Task: estimate the ML-r²SCAN result for Mg8Ti3Nb6Au4 (I4/mmm).
Answer: plasma frequency 3.43 eV

Q: What does ML-r²SCAN give for RbHfZr2TaN5 (R3m)?
A: The plasma frequency is 4.28 eV.

Task: estimate the ML-r²SCAN result for CrCo (Pmma).
Answer: plasma frequency 3.45 eV

Task: estimate the ML-r2SCAN, from the Fermi surface result for Li12Cd3Si4 (I-43d).
Answer: mean plasma frequency 1.67 eV

Q: What does ML-r2SCAN+rVV10 give for BiIn5SbTe10Ti3 (P2/m)?
A: The plasma frequency is 1.95 eV.

Task: estimate the ML-r²SCAN result for the Ti-Ga-Fe-Pd compound Ti3Ga3Fe9Pd (Imm2).
Answer: plasma frequency 2.71 eV

Q: What does ML-r²SCAN give for the Sr-Mg-Cu compound SrMg9Cu3 (I-42m)?
A: The plasma frequency is 4.49 eV.

Q: What does ML-r²SCAN give for Sb4FeNi (I422)?
A: The plasma frequency is 2.61 eV.

Task: estimate the ML-r²SCAN result for hafnium lanthanum nitride (Hf6La3N) (Cmc2_1).
Answer: plasma frequency 1.96 eV

Q: What does ML-r²SCAN give for the Nb-Pd-In compound NbPd6In (P4/mmm)?
A: The plasma frequency is 2.47 eV.

Q: What does ML-r²SCAN give for RaLi3V9SiB24 (P-4m2)?
A: The plasma frequency is 2.78 eV.

Task: estimate the ML-r²SCAN result for the Mg-Zr-Ru-Rh compound MgZrRuRh (P4mm).
Answer: plasma frequency 4.95 eV

Task: estimate the ML-r²SCAN result for Au3Zn2Bi3 (Cmcm).
Answer: plasma frequency 4.65 eV

Task: estimate the ML-r²SCAN result for Np3PS2 (Immm).
Answer: plasma frequency 2.64 eV

Q: What does ML-r²SCAN give for the Sr-Mg-Zn-In compound Sr2MgZn3In4 (P-4m2)?
A: The plasma frequency is 5.43 eV.

Q: What does ML-r²SCAN give for hafnium silver germanide (Hf4AgGe3) (I4/mmm)?
A: The plasma frequency is 3.28 eV.

Q: What does ML-r²SCAN give for nickel iridium aluminum boride (Ni13Ir8Al2B6) (Fm-3m)?
A: The plasma frequency is 2.58 eV.

Q: What does ML-r²SCAN give for PtIr2 (Immm)?
A: The plasma energy in r2SCAN is 8.42 eV.

Q: What does ML-r²SCAN give for barium aluminum gallium germanide (Ba2Al2Ga3Ge2) (Pnma)?
A: The plasma frequency is 2.66 eV.

Task: estimate the ML-r²SCAN result for the Zr-Ir-Pt-In compound ZrIrPtIn (I-4m2).
Answer: plasma frequency 2.13 eV

Task: estimate the ML-r²SCAN result for V3AuC2 (P63/mmc).
Answer: plasma frequency 3.62 eV

Q: What does ML-r²SCAN give for Ni4Au2Si7 (Im-3m)?
A: The plasma frequency is 3.66 eV.

Q: What does ML-r²SCAN give for AgGaGe3 (C2/c)?
A: The plasma frequency is 2.76 eV.

Q: What does ML-r2SCAN+rVV10 give for the Sr-Ca-Ni-Bi compound Sr6Ca4Ni10Bi5 (Immm)?
A: The plasma frequency is 1.96 eV.